Task: estimate the ML-r2SCAN+rVV10 result for CaSnO$_{3}$ (P3$_{1}$).
Answer: predicted band gap 3.16 eV

Task: estimate the ML-r²SCAN result for YCr$_{7}$O$_{8}$F$_{8}$ (P$\bar{3}$1m) (remark: without LO-TO splitting).
Answer: highest zone-center phonon frequency 702 cm⁻¹

Q: What does ML-r²SCAN give for BaPd$_{3}$Sn$_{2}$ (P6/mmm)?
A: The plasma frequency is 4.67 eV.

Task: estimate the ML-r²SCAN result for Sr2Ir3Zn4Al (P-4m2).
Answer: formation energy -0.39 eV per atom

Q: What does ML-r2SCAN+rVV10 with HSE06 band edges give for Fm-3m LiF(100) on Fm-3m MgO(100)?
A: The valence offset (film less substrate) is -3.50 eV.

Task: estimate the ML-HSE result for a (1 0 1)-oriented SrCuSF surface (P4/nmm) (from the bulk band edges).
Answer: ionization potential 4.17 eV

Q: What does ML-r²SCAN give for a (1 1 2)-oriented BaPdSn surface (Pnma)?
A: The surface energy is 0.65 J/m².

Q: What does ML-r2SCAN+rVV10 give for cubic Pd$_{3}$Sn(111) on top of trigonal SiO$_{2}$(10$\bar{1}$0) (remark: this method failed a lab check)?
A: The work of separation is 2.04 J/m².